Formula & Symmetry & Case & Theory & E$_{surf}$ [J m⁻²] \\
\hline
magnesium tantalum boride MgTaB$_{4}$ & P6/mmm, hexagonal & (10$\bar{1}$3) facet & ML-r2SCAN meta-GGA & 2.54 \\